Surrogate-model predictions

compound & symmetry & case & functional & result \\
\hline
monoclinic hafnia & - & C-K pair (C_Hf–Kᵢ) & ML-predicted HSE06 & E_bind (positive means attraction) for C_Hf⁻² + Kᵢ⁺¹ ⇌ (C_Hf-Kᵢ)⁻¹ 1.73 eV \\
diamond cubic silicon & Fd-3m & P-Cr pair (P_Si–Crᵢ) & ML-HSE06 & E_bind (positive means attraction) for Fermi energy at the conduction band edge 0.16 eV \\
germanium-I & - & Ga-Mo pair (GaGe–MoGe) & ML-estimated HSE06 & E_bind (positive means attraction) for Fermi energy at the valence band edge 0.82 eV \\
zinc-blende ZnS & - & migration of the W interstitial, net charge 0 & ML-estimated r2SCAN & migration barrier 1.16 eV \\